ML-r2SCAN with hybrid band edges predicts that amorphous Ba0.6Ta0.4O1.6 on monolayer MoS2 (remark: a learned potential made the glass; this method failed a lab check) has an electron barrier height of 3.50 eV. ML-r2SCAN with hybrid band edges predicts that amorphous Si0.8Be0.2O1.8 on GaAs (remark: a learned potential made the glass; this method failed a lab check) has an electron barrier height of 3.90 eV. ML-r2SCAN with hybrid band edges gives amorphous La0.9Lu0.1O1.09N0.27 on 4H-SiC (remark: a learned potential made the glass; this method failed a lab check) an electron barrier height of -0.25 eV. ML-r2SCAN with hybrid band edges gives amorphous Nb2O5 on Ga2AsP (remark: a learned potential made the glass; this method failed a lab check) an electron barrier height of 0.10 eV.